Output of a DFT surrogate for materials that may not exist (not simulated directly):

| formula | symmetry | functional | remark | result |
|---|---|---|---|---|
| Co2CuTe4 | Fd-3m | ML-r2SCAN | - | phonon-limited resistivity at 300 K 60 μΩ cm |
| Cu3BeCa2O6 | Pca21 | ML-r2SCAN | without LO-TO splitting | top optical phonon 818 cm-1 |
| amorphous (MgO)0.691(Al2O3)0.167(Ta2O5)0.068(SiO2)0.074 | - | an ML model of a learned potential | - | density 3.83 g/cm³ |
| Zr6Ti2Zn4IrC11 | R3m | ML-r2SCAN | - | energy of formation -0.53 eV/atom |
| Mn7WGa16 | P3121 | ML-PBEsol | - | energy of formation -0.06 eV/atom |
| Au2IrLa5 | Pbam | ML-r2SCAN | - | plasma frequency 2.26 eV |
| Hg8Fe3OsTe8N4 | Cm | ML-HSE06 | - | predicted band gap 0.11 eV |
| CsAl4Ga2Si4Ir6 | Amm2 | ML-r2SCAN | - | energy of formation -0.72 eV/atom |
| NiTe2 (0001) on Si2N2O (010) | - | ML-r2SCAN+rVV10 with HSE06 band edges | this method failed a lab check | electron barrier 4.57 eV |
| Hf2ON2 | C2/m | ML-r2SCAN | - | static permittivity 25.3 |
| amorphous Al0.8Ca0.2O0.85N0.37 on GaN | - | ML-r2SCAN with hybrid band edges | a learned potential made the glass; this method failed a lab check | electron barrier 1.78 eV |
| Br2PbN2 | C2/c | ML-r2SCAN | - | electronic permittivity by r2SCAN 4.04 |